Output of a DFT surrogate.

With ML-r2SCAN+rVV10 with HSE06 band edges, we obtain for a RbI(110)/Ge(111) heterostructure, fit 2 a barrier height for holes going from RbI to Ge of -2.82 eV.
With ML-r2SCAN+rVV10 with HSE06 band edges, we obtain for a MgCN2(01-12)/Sr2TiO4(001) heterostructure, fit 2 a barrier height for holes going from MgCN2 to Sr2TiO4 of -0.12 eV.
With ML-r2SCAN+rVV10 with HSE06 band edges, we obtain for P-3m1 MgCl2(0001) on Fm-3m MgO(100) a barrier height for holes going from MgCl2 to MgO of -2.88 eV.
Calculations on a TaON(100)/LiC(101) heterostructure with ML-r2SCAN+rVV10 with HSE06 band edges yield a barrier height for holes going from TaON to LiC of 0.05 eV.